Estimated by a model fitted to DFT

ML-predicted DFT (r2SCAN) run on hexagonal BN (space group P6_3/mmc, hexagonal), diffusion of interstitial Ru, charge state +2 finished: migration barrier = 0.64 eV
ML-predicted hybrid DFT (HSE06) run on ZnGaInO4 (space group P2/m, monoclinic), Si_{Ga}–Na_{In} complex, ordered alloy finished: association energy ((Na_{In}-Si_{Ga})[0] from Na_{In}[-] + Si_{Ga}[+], energy released on pairing) = 0.59 eV
ML-hybrid DFT (HSE06) run on rutile TiO2 (space group P4_2/mnm, tetragonal), diffusion of interstitial Ta, charge state +2 finished: migration barrier = 2.07 eV
ML-predicted hybrid DFT (HSE06) run on C-type Sc2O3, Na_{i}–Br_{O} complex finished: association energy ((Br_{O}-Na_{i})[2-] from Br_{O}[-] + Na_{i}[-], energy released on pairing) = 0.32 eV
estimated hybrid DFT (HSE06) run on ZnSe, Cl_{i}–P_{Zn} complex (remark: shallow levels aren't counted) finished: (+/0) defect level above the top of the valence band = 0.43 eV
ML-hybrid DFT (HSE06) run on β-Ga2O3 (space group C2/m, monoclinic), diffusion of interstitial P, charge state -1 finished: migration barrier = 1.02 eV
ML-hybrid DFT (HSE06) run on MgO, Na_{Mg}–Hf_{Mg} complex finished: association energy ((Hf_{Mg}-Na_{Mg})[-] from Hf_{Mg}[0] + Na_{Mg}[-], energy released on pairing) = 0.18 eV
surrogate hybrid DFT (HSE06) run on ordered Hf0.5Zr0.5O2 (space group Pc, monoclinic), O_{i}–Zn_{Zr} complex, ordered alloy finished: association energy ((Zn_{Zr}-O_{i})[0] from Zn_{Zr}[0] + O_{i}[0], energy released on pairing) = 1.43 eV
ML-estimated hybrid DFT (HSE06) run on HfO2 (space group Pca21), B on Hf's site next to N on O's site finished: association energy ((B_{Hf}-N_{O})[8-] from B_{Hf}[3-] + N_{O}[-] + 4 e⁻, energy released on pairing) = -0.25 eV
surrogate hybrid DFT (HSE06) run on GaN, Sr_{Ga}–O_{N} complex finished: association energy ((O_{N}-Sr_{Ga})[+] from O_{N}[+] + Sr_{Ga}[0], energy released on pairing) = 0.86 eV
ML-hybrid DFT (HSE06) run on θ-Al2O3 (space group C2/m), F on O's site next to Re on Al's site (remark: shallow levels aren't counted) finished: (0/-) defect level below the bottom of the conduction band = 0.6 eV
surrogate hybrid DFT (HSE06) run on baddeleyite (ZrO2), Cl_{i}–Y_{Zr} complex finished: association energy ((Y_{Zr}-Cl_{i})[+] from Y_{Zr}[-] + Cl_{i}[2+], energy released on pairing) = 0.86 eV
surrogate hybrid DFT (HSE06) run on rutile GeO2 (space group P4_2/mnm, tetragonal), Ti_{Ge}–Br_{O} complex finished: association energy (neutral pair from neutral constituents, energy released on pairing) = 0.03 eV
ML-estimated hybrid DFT (HSE06) run on Si, Na_{i}–Se_{Si} complex finished: association energy (Fermi energy at mid-gap, energy released on pairing) = 0.15 eV
estimated DFT (r2SCAN) run on wurtzite BeO (space group P6_3mc, hexagonal), O-vacancy-assisted migration of O-site F, charge state +1 finished: migration barrier = 4.74 eV
ML-estimated DFT (r2SCAN) run on zircon-type ZrSiO4 (space group I4_1/amd, tetragonal), diffusion of interstitial N, charge state -1 finished: migration barrier = 1.33 eV
ML-hybrid DFT (HSE06) run on wurtzite AlN (space group P63mc), Li on Al's site next to interstitial Al finished: association energy ((Li_{Al}-Al_{i})[-] from Li_{Al}[2-] + Al_{i}[+], energy released on pairing) = 2.33 eV
estimated hybrid DFT (HSE06) run on 4H-SiC, Si_{C}–Mg_{Si} complex finished: association energy ((Mg_{Si}-Si_{C})[5+] from Mg_{Si}[+] + Si_{C}[+] + 3 h⁺, energy released on pairing) = 3.01 eV
ML-predicted hybrid DFT (HSE06) run on Ge, Ga_{Ge}–Cr_{Ge} complex finished: association energy ((Cr_{Ge}-Ga_{Ge})[0] from Cr_{Ge}[0] + Ga_{Ge}[-] + h⁺, energy released on pairing) = 0.1 eV
ML-DFT (r2SCAN) run on cuprite Cu2O (space group Pn-3m, cubic), diffusion of interstitial Ga, charge state +1 finished: migration barrier = 0.46 eV
surrogate hybrid DFT (HSE06) run on ZnTe, V_{Te}–V_{Te} complex finished: association energy (Fermi energy at mid-gap, energy released on pairing) = 0.41 eV
ML-estimated hybrid DFT (HSE06) run on α-quartz SiO2 (space group P3_221, trigonal), Sn_{Si}–Nb_{Si} complex finished: association energy (neutral pair from neutral constituents, energy released on pairing) = 0.23 eV
ML-predicted DFT (r2SCAN) run on YF3 (space group Pnma), Cr migration by the interstitial mechanism, orthorhombic, charge +2 finished: migration barrier = 1.61 eV
ML-predicted hybrid DFT (HSE06) run on C (space group Fd-3m), B on C's site next to interstitial H (remark: shallow levels aren't counted) finished: (0/-) defect level below the bottom of the conduction band = 1.48 eV